Estimates for ideal, clean interfaces

Calculations on an orthorhombic BaPd(010)/zircon-type NbBO4(110) junction with estimated r2SCAN+rVV10 (remark: this method failed a lab check: work of separation) yield a work per unit area to separate the interface into two free surfaces of 1.1 J/m².
With estimated r2SCAN+rVV10, we obtain for a hexagonal AuSn(10-11)/cubic TiRu(100) junction a work per unit area to separate the interface into two free surfaces of 3.7 J/m².
Calculations on a hexagonal Sr(0001)/γ-Sr2GeSe4(100) junction with estimated r2SCAN+rVV10 (remark: this method failed a lab check: work of separation) yield a work per unit area to separate the interface into two free surfaces of 1.6 J/m².
Calculations on a rock-salt TbTe(100)/hexagonal LaSeF(10-12) junction with estimated r2SCAN+rVV10 (remark: this method failed a lab check: work of separation) yield a work per unit area to separate the interface into two free surfaces of 0.9 J/m².
Calculations on a cubic Li2S(110)/tetragonal ZnSnP2(110) junction with estimated r2SCAN+rVV10 yield a work per unit area to separate the interface into two free surfaces of 1.2 J/m².
With estimated r2SCAN+rVV10, we obtain for a cubic Co2MnSi(111)/tetragonal BaTe2(112) junction (remark: this method failed a lab check: work of separation) a work per unit area to separate the interface into two free surfaces of 1.8 J/m².
Calculations on Pm-3n Nb3Sn(100) on I41/amd YSi2(001) with estimated r2SCAN+rVV10 yield a work per unit area to separate the interface into two free surfaces of 3.1 J/m².
Calculations on a trigonal Ta2C(0001)/cubic SrPd2(110) junction with estimated r2SCAN+rVV10 yield a work per unit area to separate the interface into two free surfaces of 3.6 J/m².